Within ML-r2SCAN+U, a (001) slab of Ta8Zn3CdO22 (P-1) is found to have a surface energy of 0.77 J/m^2.
Within an ML model of a dielectric-dependent hybrid with spin–orbit coupling, the KTaO3/LaAl0.5Sc0.5O3 interface on a (001) BaSnO3 substrate (remark: this method failed a lab check) is found to have a VBO (KTaO3 − LaAl0.5Sc0.5O3) of 0.11 eV.
Within ML-r2SCAN+rVV10 with HSE06 band edges, Fm-3m LiBr(110) on P21/c La2SiO5(100), fit 2 is found to have a VBO (LiBr − La2SiO5) of 0.54 eV.
Fr2TlNiOF5 (R3m) was studied in ML-r2SCAN+U, where its hole eff. mass equals 5.8 m_e.
Within ML-r2SCAN, a (101) slab of TiTa4Co4 (I4/mmm) is found to have a vacuum work function of 4.00 eV.
Within ML-r2SCAN+rVV10, C7H9N3S (P21/c) is found to have a me* of 4.6 m_e.
Within ML-HSE06 with spin–orbit coupling, the InAlN (18.75% In)/AlGaN (75% Al) interface on a (0001) GaN substrate (remark: this method failed a lab check) is found to have a VBO (In0.1875Al0.8125N − Al0.75Ga0.25N) of 0.10 eV.
CsWO3 (Pm-3m) was studied in ML-r2SCAN+rVV10, where its elastic shear modulus equals 132 GPa.